Approximate values from a learned model for known or invented materials (not simulated directly):

Crystal; Method; Remark; Formation energy [eV/atom]
amorphous aluminum silicon oxynitride (Al₀.₅₁Si₀.₄₉O₁.₃₈N₀.₂₄₃); ML-r²SCAN+rVV10; a learned potential made the glass; -2.74
amorphous Co71B19Mn10; ML-DFT (r2SCAN); a learned potential made the glass; 0.02
amorphous Ga58Zn26W10Sn6 oxide; ML-r²SCAN+rVV10; a learned potential made the glass; -1.93
amorphous Ti60Zr35Nb5 oxide; ML-r²SCAN+rVV10; a learned potential made the glass; -3.41
a-Ge₀.₇₅Te₀.₂₁P₀.₀₄O₂.₀₂; ML-r²SCAN+rVV10; a learned potential made the glass; -1.61
a-Nb₀.₉Al₀.₁O₂.₄; ML-r²SCAN+rVV10; a learned potential made the glass; -2.87
amorphous Ge57Nb43; ML-r²SCAN+rVV10; a learned potential made the glass; -0.13
W₀.₄Ni₀.₃₇Ag₀.₁₅C₀.₀₈ amorphous alloy; ML-DFT (r2SCAN); a learned potential made the glass; 0.32
Co₀.₇₁Au₀.₂₉ amorphous alloy; ML-DFT (r2SCAN); a learned potential made the glass; 0.14
amorphous Sn72Ge15Hf13 oxide; ML-r²SCAN+rVV10; a learned potential made the glass; -1.97
a-Ti₀.₇₈Al₀.₂₂O₁.₈₉; ML-r²SCAN+rVV10; a learned potential made the glass; -3.28
a-S₀.₆₄In₀.₂₈Te₀.₀₈; ML-r²SCAN+rVV10; a learned potential made the glass; -0.42